These calculated values have been blurred a little, so none is exact

compound, symmetry, system, method, remark, result
diamond cubic Si, -, C substituting for Si adjacent to N substituting for Si, approximate HSE06, -, location of ε(0/-1) above the valence band edge 0.94 eV
rhombohedral perovskite LaAlO3, -, N on O's site next to interstitial H, approximate HSE06, -, energy of the 0/-2 transition above the valence band top 4.81 eV
4H-SiC, -, Mg_Si-Si_C complex, approximate HSE06, -, transition level for +3/0 relative to the VBM 1.13 eV
monoclinic HfO2, -, interstitial Cu immediately neighbouring Mg at a site normally held by Hf, approximate HSE06, -, ε(+1/0) above the valence band maximum 1.32 eV
α-quartz SiO2, P3221, Mg_Si-Sn_Si pair, approximate HSE06, -, transition level for -1/-2 relative to the VBM 3.49 eV
β-Si3N4, -, C_Si-Mg_Si complex, approximate HSE06, -, -1/-2 ionization level above the VBM 1.81 eV
wurtzite AlN, -, O on the N sublattice immediately neighbouring a single S atom replacing N, approximate HSE06, at or just beyond a band edge in HSE06, 0/-1 ionization level above the VBM 6.24 eV
bixbyite In2O3, -, Al_In-Si_In complex, approximate HSE06, the host may rearrange around Al_In–Si_In(+3), location of ε(+3/+2) above the valence band edge 0.43 eV
cassiterite (SnO2), -, vacant Sn site next to the Sb_Sn substitutional defect, approximate HSE06, Sb_Sn–v_Sn(+1) can rearrange into a lower defect; the host may rearrange around Sb_Sn–v_Sn(+1); the host may rearrange around Sb_Sn–v_Sn(0); Sb_Sn–v_Sn can rearrange into a lower defect, ε(+1/0) above the valence band maximum 1.17 eV
baddeleyite (ZrO2), -, nearest-neighbour pair of one F atom in place of a host O atom and substitutional C on the O site, approximate HSE06, -, ε(+5/-1) − E_V 2.93 eV
β-Ga2O3, C2/m, substitutional iron on the gallium sublattice beside carbon in place of one oxygen atom, approximate HSE06, -, +1/0 thermodynamic level (from VBM) 2.45 eV